# Approximate values from a learned model for known or invented materials

crystal  symmetry  case  theory  remark  acceptor ionization energy (0/−) [eV]
ZnCO3  R-3c, rhombohedral  substitutional N on the O site (N_O)  ML-r2SCAN with HSE06 band edges  further charges may be stable  2.6